# Surrogate-model predictions for materials that may not exist

MgFe₂O₄ (space group Pnma, #62) by ML-r2SCAN meta-GGA (remark: without LO-TO splitting) => highest phonon wavenumber at q = 0 (without LO–TO splitting) 703 cm-1
Al4In6W5N20 (space group Cmc21) by ML-r2SCAN meta-GGA (remark: without LO-TO splitting) => highest phonon wavenumber at q = 0 (without LO–TO splitting) 1006 cm-1
SeSBr₄ (space group P2₁2₁2₁, #19) by ML-r2SCAN+rVV10 (remark: without LO-TO splitting) => highest phonon wavenumber at q = 0 (without LO–TO splitting) 388 cm-1
Yb2Te2(CN2) (space group P-3m1) by ML-r2SCAN meta-GGA (remark: without LO-TO splitting) => highest phonon wavenumber at q = 0 (without LO–TO splitting) 2178 cm-1
SrCrVO5 (space group C2/c) by ML-r2SCAN+U (remark: without LO-TO splitting) => highest phonon wavenumber at q = 0 (without LO–TO splitting) 880 cm-1
Ba₃Co₃Ag₂O₁₃ (space group R3̄m, #166) by ML-r2SCAN+U+rVV10 (remark: without LO-TO splitting) => highest phonon wavenumber at q = 0 (without LO–TO splitting) 668 cm-1
Ba₂NdYO₈ (space group Cc, #9) by ML-r2SCAN meta-GGA (remark: without LO-TO splitting) => highest phonon wavenumber at q = 0 (without LO–TO splitting) 956 cm-1
KPrMgCdS₄ (space group P3m1, #156) by ML-r2SCAN meta-GGA (remark: without LO-TO splitting) => highest phonon wavenumber at q = 0 (without LO–TO splitting) 359 cm-1